# Values estimated by a neural network (not first-principles results)

| compound | functional | remark | predicted Tauc gap [eV] |
|---|---|---|---|
| melt-quenched amorphous (SiO₂)₀.₈₁₇(B₂O₃)₀.₁₆₆(P₂O₅)₀.₀₁₈ | ML-r2SCAN with HSE06's shift | a learned potential made the glass; this method failed a lab check | 8.21 |
| melt-quenched amorphous (Al₂O₃)₀.₃₁₆(SrO)₀.₃₅₅(SiO₂)₀.₃₂₉ | ML-r2SCAN with HSE06's shift | a learned potential made the glass; this method failed a lab check | 5.80 |